Estimates, from a fitted model

# ML-estimated formation enthalpy [eV/atom]; ML-estimated room-temperature thermal conductivity [W/(m K)]; ML-estimated melting point [kelvin]; ML-estimated bulk modulus [GPa]; ML-estimated Vickers hardness [GPa]
K5Al3F14 | -3.60, 2.70, 1000, 31.8, 1.24
Tl(AgS)2 | -0.19, 4.18, 840, 39.2, 0.66
H2O2Sr | -2.01, 8.1, 1000, 31.8, 2.54
Cr9Mo | 0.06, 41.3, 2100, 167, 6.4
Ni3SO6 | -1.41, 5.4, 1600, 117, 6.4
PdAs | -0.40, 19.2, 990, 120, 3.34
CeCo5ClO11 | -1.62, 2.96, 1400, 116, 6.8
Ge2Te20Sb13AgS2 | -0.15, 0.66, 770, 34.8, 0.77
TaI5 | -0.47, 0.69, 660, 11.2, 0.88
Na3TeO3N | -1.27, 1.51, 940, 35.7, 1.79
Sc11Co4 | -0.26, 2.64, 1200, 71, 3.28
SrAg2O2 | -1.33, 1.39, 1400, 77, 2.53
YSbO4 | -2.70, 5.6, 2100, 158, 6.8
AgGdF4 | -3.27, 1.40, 1100, 83, 2.09
ScMn | -0.16, 24.3, 1500, 76, 2.58
Se2O5F2 (P-421c) | -0.91, 1.99, 280, 14.2, 1.66
K4N3Ta | -0.57, 2.07, 1100, 36.1, 1.94
Ce2B5 | -0.66, 21.9, 2500, 144, 15.7
Ta5Sn3 | -0.16, 6.6, 2100, 159, 5.2
Sc5Ge3 | -0.96, 3.56, 2300, 91, 7.2
Pd2O | -0.33, 11.9, 1400, 171, 3.17
CdSn | -0.01, 63, 460, 45.8, 0.412
CaSc2 (P63/mmc) | -0.04, 23.4, 1300, 38.8, 1.03
Mg3Sc2P (Fd-3m) | -0.59, 12.1, 1400, 67, 3.39